ML estimates (not first-principles results)

Formula  Functional  Remark  Ideal work of separation [J m-2]
Ag(111) on TaSi2(11−21)  ML-r2SCAN+rVV10  this method failed a lab check  2.23
Au(111) on AlPO4(10−12)  ML-r2SCAN+rVV10  this method failed a lab check  0.39
Rh(111) on TaC(110)  ML-r2SCAN+rVV10  this method failed a lab check  5.14
Sb(0001) on ReB2(10−10)  ML-r2SCAN+rVV10  this method failed a lab check  1.68
Cd(0001) on Li2O(111)  ML-r2SCAN+rVV10  this method failed a lab check  0.45
Ga(010) on Al-terminated Ti2AlN(0001)  ML-r2SCAN+rVV10  this method failed a lab check  2.10
TiN(001) on BeAl2O4(101)  ML-r2SCAN+rVV10  this method failed a lab check  1.32
Sn(100) on Y2SiO5(−111)  ML-r2SCAN+rVV10  this method failed a lab check  0.66
Ce(001) on tetragonal zirconia-structured HfO2(101)  ML-r2SCAN+rVV10  this method failed a lab check  1.74
Ir(111) on Si-ended Mo5Si3(110) (W5Si3 structure)  ML-r2SCAN+rVV10  this method failed a lab check  4.34
Sr(001) on Hf-terminated SrHfO3(010)  ML-r2SCAN+rVV10  this method failed a lab check  1.44
TiN(001) on V2C(111)  ML-r2SCAN+rVV10  this method failed a lab check  2.98